fcc Ag(111)/cubic IrP3(110) stack; ML-r2SCAN+rVV10 with HSE06 band edges (remark: this method failed a lab check); φ_Bn: 1.12 eV
Ti3Si (space group Pm-3n); ML-r2SCAN meta-GGA (remark: without LO-TO splitting); highest optical phonon frequency at Γ: 330 1/cm
Pt4Pd3MoCuMn3 (space group P4/mmm), one platinum and one palladium atom with their lattice sites swapped, charge: 0; ML-r2SCAN meta-GGA; energy required to interchange two atoms on nearby lattice sites: -0.02 eV
YScB2O6 (space group P-1); ML-r2SCAN meta-GGA; electronic dielectric constant: 3.44
BiNaTe2 (100) (space group Fd-3m); ML-r2SCAN+rVV10; valence band maximum below the vacuum level: 5.06 eV
SrFr2F4 (space group Pbam); ML-r2SCAN+rVV10; electron effective mass: 0.44 m₀
Hg3Be3Te2Se4 (space group R3m); ML-HSE06+D3; estimated bandgap energy: 0.91 eV
strontium selenide (space group Fm-3m), H interstitial defect, at the allowed chemical potentials that minimize its formation energy; ML-r2SCAN+rVV10 with HSE06 band edges (remark: further charges may be stable); formation energy ΔE_f with the Fermi level at the center of the bandgap: 2.09 eV
TaSc2Zr5Sb3 (space group R3m); ML-r2SCAN meta-GGA; electrical resistivity at 300 K: 81 μΩ-cm
a-Al2O3-SiO2 (34.7 mol% SiO2, balance Al2O3); ML-r2SCAN with HSE06's shift (remark: a learned potential made the glass; this method failed a lab check); estimated Tauc gap: 5.83 eV
Ga2FeMn (102) (space group Pmmm); ML-r2SCAN meta-GGA; workfunction: 4.48 eV
silicon (space group P6_3/mmc), Al at a substitutional site; ML-r2SCAN with HSE06 band edges (remark: further charges may be stable); acceptor level (0/1−) above E_v: 0.03 eV
FeAlAs2O8 (space group C2); ML-HSE06 hybrid DFT; electronic dielectric constant: 2.63
LiNa3TeO5 (space group P-1); ML-r2SCAN meta-GGA; m_h: 12.0 m₀
HfNa2Se3 (space group C2/m); ML-HSE06 hybrid DFT; electronic dielectric constant: 5.89
a-Zr0.39Hf0.37La0.24O1.3N0.39; ML-r2SCAN meta-GGA (remark: a learned potential made the glass); total dielectric constant (electronic + ionic): 24.6
Sn2NiNa6 (10-11) (space group R-3m); ML-r2SCAN meta-GGA; surface energy γ: 0.31 J m-2
Ag3Sn/Ga2AsP(001); ML-r2SCAN with HSE06 band edges (remark: this method failed a lab check); φ_Bn: 1.27 eV
PuNa2F6 (101) (space group Immm); ML-r2SCAN meta-GGA; valence band maximum below the vacuum level: 7.06 eV
ZnCa2GeN (space group P2_1/m); ML-r2SCAN+rVV10; E_f: -0.75 eV atom⁻¹
NiAl(110) in contact with YVO4(110); ML-r2SCAN+rVV10 with HSE06 band edges; φ_Bn: 0.31 eV
P63/mmc C(0001) on 4H SiC(11-20); ML-r2SCAN+rVV10 (remark: this method failed a lab check); W_sep: 0.34 J m-2
PdGa5/ZnO(000-1); ML-r2SCAN meta-GGA; energy per unit interface area: 0.46 J m-2
C13H8CuN7O (space group P2_1/m); ML-r2SCAN+rVV10; m_h: 4.3 m₀
Pd8Ga2Te (space group P4/mmm), (110) surface; ML-r2SCAN meta-GGA; workfunction: 4.54 eV
ZnSiNP (space group Cc), antisite N on the P sublattice, at the allowed chemical potentials that minimize its formation energy; ML-r2SCAN with HSE06 band edges (remark: further charges may be stable); formation energy ΔE_f with the Fermi level at the center of the bandgap: 2.07 eV
SrLaAuSe3 (space group Pnma); ML-r2SCAN+rVV10; electron effective mass: 0.64 m₀
Tb4Ge3O12 (space group P-1), (010) surface; ML-r2SCAN meta-GGA (remark: 4f levels left out); valence band maximum below the vacuum level: 6.53 eV
NaTi2W4Te2 (space group I4/mmm); ML-r2SCAN meta-GGA; bulk modulus: 87 GPa
amorphous W49Cu42Si9 oxynitride with 11% N; ML-r2SCAN+rVV10 (remark: a learned potential made the glass); mass density ρ_m: 5.83 g/cm^3
Fe7Zn3AlBa2Si5 (space group P2_1/m); ML-r2SCAN meta-GGA; shear modulus of elasticity: 39.2 GPa
SnPtZr6 (321) (space group Pm-3); ML-r2SCAN meta-GGA; workfunction: 3.47 eV